Surrogate-model predictions

* tetragonal ZrO2 (100)/hexagonal ZnO (11-20) stack: ML-predicted r²SCAN+rVV10 W_sep 1.57 J m⁻²
* orthorhombic Cs2S (001)/orthorhombic SrCaSn (001) stack: ML-predicted r²SCAN+rVV10 W_sep 0.94 J m⁻²
* Hf (0001) in contact with MgCO3 (10−14): ML-predicted r²SCAN+rVV10 (remark: this method failed a lab check: a work of adhesion's change between two substrates) W_sep 0.91 J m⁻²
* hexagonal WN (10-10)/tetragonal YSi2 (101) stack: ML-predicted r²SCAN+rVV10 W_sep 1.57 J m⁻²
* Ag (111) in contact with NaCl (001): ML-predicted r²SCAN+rVV10 (remark: this method failed a lab check: a work of adhesion's change between two substrates) W_sep 0.38 J m⁻²
* rhombohedral Sb (01-15)/rhombohedral GeSb2Te4 (0001) stack: ML-predicted r²SCAN+rVV10 (remark: this method failed a lab check: work of separation) W_sep 0.24 J m⁻²
* P63/mmc Ti2AlN(0001) on Fm-3m PbSe(100): ML-predicted r²SCAN+rVV10 (remark: this method failed a lab check: work of separation) W_sep 3.06 J m⁻²
* orthorhombic BaPbO3 (110)/orthorhombic TcP3 (100) stack: ML-predicted r²SCAN+rVV10 W_sep 2.34 J m⁻²
* tetragonal SrNb4O6 (001)/cubic LaBi (100) stack: ML-predicted r²SCAN+rVV10 W_sep 0.82 J m⁻²
* I-4 Zr3Te(110) on P4/mbm V3B2(201): ML-predicted r²SCAN+rVV10 W_sep 4.36 J m⁻²
* orthorhombic SrY2O4 (001)/cubic Tl2PtCl6 (110) stack: ML-predicted r²SCAN+rVV10 W_sep 0.66 J m⁻²
* hexagonal Er (10-11)/cubic HoTl (110) stack: ML-predicted r²SCAN+rVV10 W_sep 2.26 J m⁻²
* Mg(0001) on PdSi(011) (MnP structure): ML-predicted r²SCAN+rVV10 (remark: this method has passed no lab check, and failed one on pairs that react) W_sep 1.99 J m⁻²
* In (101) in contact with Bi2O3 (010): ML-predicted r²SCAN+rVV10 (remark: this method failed a lab check: a work of adhesion's change between two substrates) W_sep 0.59 J m⁻²
* hexagonal NbB2 (10-11)/cubic CdF2 (111) stack: ML-predicted r²SCAN+rVV10 (remark: this method failed a lab check: work of separation) W_sep 0.96 J m⁻²
* W (110) [Im-3m]/trigonal MgAl2C2 (0001) stack: ML-predicted r²SCAN+rVV10 (remark: this method failed a lab check: work of separation) W_sep 2.52 J m⁻²